Crystal  Space group  Case  Method  Result
Ni3Se4O10Br2  C2/m, #12  calculated at 300 K  ML-r²SCAN+U  isotopically pure lattice thermal conductivity 1.59 W/(m K)
MgYPO  R-3m, #166  calculated at 300 K  ML-DFT-r2SCAN  isotopically pure lattice thermal conductivity 8.7 W/(m K)
C13H15F5OZn  P-1, #2  -  ML-DFT-r2SCAN  mean lattice thermal conductivity with one isotope of each element at 300 K by the Boltzmann equation in r2SCAN 1.22 W/(m K)
Y2GeO5  I41/amd, #141  calculated at 300 K  ML-DFT-r2SCAN  isotopically pure lattice thermal conductivity 5.7 W/(m K)
In7NpY22K2S46  P21/c, #14  -  ML-r²SCAN+rVV10  mean lattice thermal conductivity with one isotope of each element at 300 K by the Boltzmann equation in r2SCAN 1.34 W/(m K)
Si2B4WO13  I4/m, #87  calculated at 300 K  ML-DFT-r2SCAN  isotopically pure lattice thermal conductivity 13.2 W/(m K)
InBaF5  C2/c, #15  calculated at 300 K  ML-DFT-r2SCAN  isotopically pure lattice thermal conductivity 1.34 W/(m K)
InSiPSe  P63mc  temperature: 300  ML-r²SCAN+rVV10  mean lattice thermal conductivity with one isotope of each element at 300 K by the Boltzmann equation in r2SCAN 23.6 W/(m K)